Au(111) on ZnAl2O4(001) (spinel structure)
functional: ML-r²SCAN+rVV10 with HSE06 band edges
n-type Schottky barrier height: 3.19 eV